Machine-learning estimates, not calculations

Task: estimate the estimated hybrid DFT (HSE06) result for the Sn–Fe complex (Sn_Ge–Fe_i) in diamond-cubic germanium (Fd-3m) (remark: shallow levels aren't counted).
Answer: ε(+/0) − Ev 0.51 eV

Q: What does ML-hybrid DFT (HSE06) give for the Mg–Ni complex (Mg_Ga–Ni_i) in monoclinic gallium(III) oxide?
A: The binding energy Eb (positive means attraction) for Fermi level in the middle of the gap is 1.19 eV.

Task: estimate the surrogate hybrid DFT (HSE06) result for the Cl–Mg complex (ClN–MgGa) in wurtzite gallium nitride (P6_3mc).
Answer: binding energy Eb (positive means attraction) for Fermi level at the valence band maximum 1.24 eV

Task: estimate the estimated DFT (r2SCAN) result for Hf migration by the interstitial mechanism in SiO2 (P3221) (α-quartz, charge 0).
Answer: migration barrier 1.21 eV

Q: What does estimated hybrid DFT (HSE06) give for the Zr–vacancy complex (ZrB–VN) in boron nitride (BN) (F-43m)?
A: The binding energy Eb (positive means attraction) for (Zr_B-V_N)[3+] formed from Zr_B[+] + V_N[2+] is 0.89 eV.

Q: What does estimated hybrid DFT (HSE06) give for the Ba–O complex (Ba_Hf–O_i) in monoclinic hafnia?
A: The binding energy Eb (positive means attraction) for (Ba_Hf-O_i)[2-] formed from Ba_Hf[2-] + O_i[0] is 0.97 eV.

Task: estimate the ML-estimated hybrid DFT (HSE06) result for a vanadium substitutional next to Cu in an interstitial position in diamond cubic silicon.
Answer: binding energy Eb (positive means attraction) for neutral pair from neutral constituents 1.01 eV

Task: estimate the surrogate hybrid DFT (HSE06) result for the F–Ta complex (FC–TaSi) in 4H-silicon carbide (P6_3mc).
Answer: binding energy Eb (positive means attraction) for neutral pair from neutral constituents 2.45 eV

Q: What does ML-estimated hybrid DFT (HSE06) give for Al on Sn's site next to Cl on O's site in rutile SnO2 (P42/mnm)?
A: The binding energy Eb (positive means attraction) for neutral pair from neutral constituents is 3.19 eV.

Q: What does ML-predicted hybrid DFT (HSE06) give for Cr interstitial migration in fluorite-type calcium fluoride (Fm-3m) (neutral)?
A: The migration barrier is 1.23 eV.

Q: What does ML-estimated hybrid DFT (HSE06) give for Ga on O's site next to Li on Be's site in wurtzite BeO (P63mc)?
A: The binding energy Eb (positive means attraction) for (Ga_O-Li_Be)[-] formed from Ga_O[0] + Li_Be[-] is 0.5 eV.

Q: What does ML-hybrid DFT (HSE06) give for the Ti–Cu complex (Ti_Al–Cu_i) in α-aluminum oxide (R-3c)?
A: The binding energy Eb (positive means attraction) for (Ti_Al-Cu_i)[4+] formed from Ti_Al[+] + Cu_i[3+] is -1.2 eV.

Task: estimate the estimated hybrid DFT (HSE06) result for Cd on Al's site next to Na on Al's site in rhombohedral LaAlO3 (R-3c).
Answer: binding energy Eb (positive means attraction) for (Cd_Al-Na_Al)[+] formed from Cd_Al[0] + Na_Al[+] 0.42 eV

Task: estimate the estimated hybrid DFT (HSE06) result for La on Ga's site next to interstitial H in zinc-blende GaAs (F-43m).
Answer: binding energy Eb (positive means attraction) for Fermi level at the valence band maximum 0.36 eV

Task: estimate the ML-predicted hybrid DFT (HSE06) result for the I–Co complex (I_O–Co_i) in hafnon (hafnium silicate).
Answer: binding energy Eb (positive means attraction) for neutral pair from neutral constituents 1.44 eV

Q: What does estimated hybrid DFT (HSE06) give for the W–H complex (W_La–H_i) in hexagonal lanthana (P-3m1) (remark: shallow levels aren't counted)?
A: The ε(4+/2+) − Ev is 2.66 eV.

Q: What does estimated hybrid DFT (HSE06) give for B on Zr's site next to W on Zr's site in monoclinic ZrO2 (P21/c)?
A: The binding energy Eb (positive means attraction) for (B_Zr-W_Zr)[2+] formed from B_Zr[0] + W_Zr[2+] is 0.59 eV.

Q: What does ML-hybrid DFT (HSE06) give for the Ca–Cl complex (Ca_Al–Cl_i) in wurtzite aluminum nitride (P6_3mc)?
A: The binding energy Eb (positive means attraction) for (Ca_Al-Cl_i)[-] formed from Ca_Al[-] + Cl_i[0] is 0.59 eV.

Q: What does ML-predicted hybrid DFT (HSE06) give for the Re–H complex (Re_Si–H_i) in sinoite (disilicon dinitride oxide)?
A: The binding energy Eb (positive means attraction) for (Re_Si-H_i)[+] formed from Re_Si[0] + H_i[+] is 0.61 eV.

Task: estimate the ML-DFT (r2SCAN) result for the Ag–vacancy pair moving on the Au sublattice in fcc gold (Fm-3m).
Answer: migration barrier 0.61 eV

Q: What does estimated hybrid DFT (HSE06) give for the Be–W complex (BeZn–WIn) in IGZO (InGaZnO4) (P2/m) (ordered alloy phase) (remark: shallow levels aren't counted)?
A: The ε(2+/+) − Ev is 2.67 eV.

Task: estimate the ML-hybrid DFT (HSE06) result for the Cl–N complex (Cl_O–N_i) in anatase titanium dioxide (I4_1/amd).
Answer: binding energy Eb (positive means attraction) for (Cl_O-N_i)[0] formed from Cl_O[+] + N_i[-] 0.16 eV

Task: estimate the ML-estimated hybrid DFT (HSE06) result for the vacancy–K complex (V_Ge–K_i) in alpha-quartz germania (P3_121) (remark: shallow levels aren't counted).
Answer: ε(-/3-) − Ev 3.98 eV

Q: What does ML-estimated DFT (r2SCAN) give for Ti interstitial migration in zinc blende boron arsenide (F-43m) (+2 charge state)?
A: The migration barrier is 2.51 eV.

Q: What does estimated DFT (r2SCAN) give for Ca migration by the vacancy mechanism in C (Fd-3m) (diamond-cubic, on C's site, paired with a vacancy of C, charge +2)?
A: The migration barrier is 7.03 eV.

Task: estimate the estimated hybrid DFT (HSE06) result for Al on In's site next to interstitial vanadium (V, which isn't a vacancy) in bixbyite In2O3 (Ia-3) (remark: shallow levels aren't counted).
Answer: ε(3+/2+) − Ev 2.06 eV

Q: What does ML-estimated hybrid DFT (HSE06) give for the W–Zn complex (WHf–ZnZr) in HZO (HfZrO4) (Pc) (ordered alloy phase) (remark: shallow levels aren't counted)?
A: The ε(0/-) − Ev is 3.49 eV.

Q: What does ML-hybrid DFT (HSE06) give for the F–vacancy complex (FS–VW) in tungstenite (tungsten disulfide) (P6_3/mmc)?
A: The binding energy Eb (positive means attraction) for Fermi level in the middle of the gap is 2.43 eV.

Task: estimate the ML-hybrid DFT (HSE06) result for Zn on Ga's site next to interstitial Cr in zinc-blende GaSb (F-43m) (remark: shallow levels aren't counted).
Answer: Ec − ε(+/0) 0.5 eV

Task: estimate the estimated hybrid DFT (HSE06) result for the Al–Mo complex (AlZn–MoZn) in wurtzite zinc oxide (P6_3mc).
Answer: binding energy Eb (positive means attraction) for Fermi level at the conduction band minimum -0.28 eV

Q: What does ML-predicted hybrid DFT (HSE06) give for Mn on Ce's site next to Na on Ce's site in fluorite CeO2 (remark: shallow levels aren't counted)?
A: The ε(4-/5-) − Ev is 3 eV.

Q: What does ML-predicted hybrid DFT (HSE06) give for the C–Cl complex (C_i–Cl_i) in 2H-tungsten diselenide?
A: The binding energy Eb (positive means attraction) for (C_i-Cl_i)[-] formed from C_i[-] + Cl_i[0] is 1.41 eV.